{"formula": "CsHgCl₃", "sg": "P3₂", "case": "As dopant on a Cl site", "xc": "an ML model of the study of a defect (r2SCAN+rVV10, against HSE06's band edges)", "remark": "further charges may be stable", "ΔEf of the defect at midgap under optimal growth conditions for its formation [eV]": 1.8}
{"formula": "Ba2ZnO3", "sg": "C2/c", "case": "H on O's site, in the growth that favours it most", "xc": "ML-r2SCAN with HSE06 band edges", "remark": "further charges may be stable", "formation energy ΔEf with the Fermi level at the center of the bandgap [eV]": 0.9}
{"formula": "CuCoBr₄", "sg": "P2/m", "case": "interstitial H atom", "xc": "an ML model of the study of a defect (r2SCAN, against HSE06's band edges, with one trapped carrier's self-interaction removed)", "remark": "further charges may be stable", "ΔEf of the defect at midgap under optimal growth conditions for its formation [eV]": 1.2}
{"formula": "CuMgVO4", "sg": "Cmcm", "case": "Pr on Cu's site, in the growth that favours it most", "xc": "ML-r2SCAN with HSE06 band edges", "remark": "further charges may be stable", "formation energy ΔEf with the Fermi level at the center of the bandgap [eV]": 4.0}
{"formula": "monocalcium gallate", "sg": "Pnma", "case": "interstitial Ga, Δμ at the growth limit of lowest defect ΔHf", "xc": "ML-r2SCAN with HSE06 band edges", "remark": "further charges may be stable", "formation energy ΔEf with the Fermi level at the center of the bandgap [eV]": 3.4}
{"formula": "CaS", "sg": "Fm-3m", "case": "P on S's site, in the growth that favours it most", "xc": "ML-r2SCAN with HSE06 band edges", "remark": "further charges may be stable", "formation energy ΔEf with the Fermi level at the center of the bandgap [eV]": 0.9}
{"formula": "In3AlN4", "sg": "P-43m", "case": "O on N's site, in the growth that favours it most", "xc": "ML-r2SCAN+rVV10 with HSE06 band edges", "remark": "further charges may be stable", "formation energy ΔEf with the Fermi level at the center of the bandgap [eV]": -0.4}
{"formula": "GaAlP₂", "sg": "R3m", "case": "Sn dopant on a Ga site, Δμ at the growth limit of lowest defect ΔHf", "xc": "ML-r2SCAN with HSE06 band edges", "remark": "further charges may be stable", "formation energy ΔEf with the Fermi level at the center of the bandgap [eV]": 0.2}
{"formula": "aluminium orthovanadate", "sg": "Cmcm", "case": "vanadium on the Al site, Δμ at the growth limit of lowest defect ΔHf", "xc": "ML-r2SCAN with HSE06 band edges", "remark": "further charges may be stable", "formation energy ΔEf with the Fermi level at the center of the bandgap [eV]": 0.2}
{"formula": "CdZn₂Se₃", "sg": "Cc", "case": "Al dopant on a Zn site", "xc": "an ML model of the study of a defect (r2SCAN+rVV10, against HSE06's band edges, with one trapped carrier's self-interaction removed)", "remark": "further charges may be stable", "ΔEf of the defect at midgap under optimal growth conditions for its formation [eV]": -0.4}
{"formula": "magnesium zirconium trioxide", "sg": "R3c", "case": "interstitial H atom", "xc": "an ML model of the study of a defect (r2SCAN, against HSE06's band edges)", "remark": "further charges may be stable", "ΔEf of the defect at midgap under optimal growth conditions for its formation [eV]": 0.9}
{"formula": "BaZn₂O₃", "sg": "Immm", "case": "Te dopant on an O site, Δμ at the growth limit of lowest defect ΔHf", "xc": "ML-r2SCAN with HSE06 band edges", "remark": "further charges may be stable", "formation energy ΔEf with the Fermi level at the center of the bandgap [eV]": 3.7}
{"formula": "Hg₃BeTe₄", "sg": "P4̄3m", "case": "interstitial Be, Δμ at the growth limit of lowest defect ΔHf", "xc": "ML-r2SCAN+rVV10 with HSE06 band edges", "remark": "further charges may be stable", "formation energy ΔEf with the Fermi level at the center of the bandgap [eV]": 1.6}
{"formula": "titanium(IV) oxide", "sg": "Pca2₁", "case": "vanadium dopant on a Ti site, Δμ at the growth limit of lowest defect ΔHf", "xc": "ML-r2SCAN with HSE06 band edges", "remark": "further charges may be stable", "formation energy ΔEf with the Fermi level at the center of the bandgap [eV]": 0.1}
{"formula": "LaV₃O₉", "sg": "P2₁/m", "case": "Cl dopant on an O site", "xc": "an ML model of the study of a defect (r2SCAN, against HSE06's band edges)", "remark": "further charges may be stable", "ΔEf of the defect at midgap under optimal growth conditions for its formation [eV]": 0.9}
{"formula": "HgSe₂S₄", "sg": "C2", "case": "interstitial Cu atom, Δμ at the growth limit of lowest defect ΔHf", "xc": "ML-r2SCAN+rVV10 with HSE06 band edges", "remark": "further charges may be stable", "formation energy ΔEf with the Fermi level at the center of the bandgap [eV]": 0.8}
{"formula": "La₂ZnZrO₆", "sg": "R3", "case": "Zr on the Zn site, Δμ at the growth limit of lowest defect ΔHf", "xc": "ML-r2SCAN with HSE06 band edges", "remark": "further charges may be stable", "formation energy ΔEf with the Fermi level at the center of the bandgap [eV]": -1.0}
{"formula": "Ba2C", "sg": "Fm-3m", "case": "interstitial Ba, in the growth that favours it most", "xc": "ML-r2SCAN with HSE06 band edges", "remark": "further charges may be stable", "formation energy ΔEf with the Fermi level at the center of the bandgap [eV]": 1.7}
{"formula": "yttrium(III) fluoride", "sg": "Pnma", "case": "Ru dopant on an Y site", "xc": "an ML model of the study of a defect (r2SCAN, against HSE06's band edges)", "remark": "further charges may be stable", "ΔEf of the defect at midgap under optimal growth conditions for its formation [eV]": 1.7}
{"formula": "magnesium monosulfide", "sg": "Fm3̄m", "case": "N dopant on a S site", "xc": "an ML model of the study of a defect (r2SCAN, against HSE06's band edges, with one trapped carrier's self-interaction removed)", "remark": "further charges may be stable", "ΔEf of the defect at midgap under optimal growth conditions for its formation [eV]": 1.2}
{"formula": "Cu₃GaAl₂Se₆", "sg": "C2", "case": "vanadium dopant on a Ga site, Δμ at the growth limit of lowest defect ΔHf", "xc": "ML-r2SCAN with HSE06 band edges", "remark": "further charges may be stable", "formation energy ΔEf with the Fermi level at the center of the bandgap [eV]": 0.6}
{"formula": "Lu₃BiS₆", "sg": "Ia3̄", "case": "Au dopant on a Lu site", "xc": "an ML model of the study of a defect (r2SCAN, against HSE06's band edges)", "remark": "further charges may be stable", "ΔEf of the defect at midgap under optimal growth conditions for its formation [eV]": 0.9}
{"formula": "YSc3O6", "sg": "P21/m", "case": "Zr on Sc's site", "xc": "an ML model of the study of a defect (r2SCAN, against HSE06's band edges, with one trapped carrier's self-interaction removed)", "remark": "further charges may be stable", "ΔEf of the defect at midgap under optimal growth conditions for its formation [eV]": -1.9}
{"formula": "SrMg(GeO₃)₂", "sg": "Pmc2₁", "case": "Mg on the Sr site, Δμ at the growth limit of lowest defect ΔHf", "xc": "ML-r2SCAN with HSE06 band edges", "remark": "further charges may be stable", "formation energy ΔEf with the Fermi level at the center of the bandgap [eV]": 1.0}